amorphous Bi85Y10Ba5 oxide
functional: ML-r2SCAN
remark: a learned potential made the glass
ε_s: 22.7

amorphous TeO2-Ta2O5-GeO2 (molar ratio 71.4:19:9.5)
functional: ML-r2SCAN
remark: a learned potential made the glass
ε_s: 20.4

amorphous Te41As31Se28
functional: ML-r2SCAN
remark: a learned potential made the glass
ε_s: 20.3

amorphous Bi0.68Y0.16Al0.11Mg0.05O1.07N0.27
functional: ML-r2SCAN
remark: a learned potential made the glass
ε_s: 22.6